{"formula": "Th2GeGd2", "sg": "R-3m", "xc": "ML-rev-vdW-DF2", "predicted energy band gap [eV]": 0.00}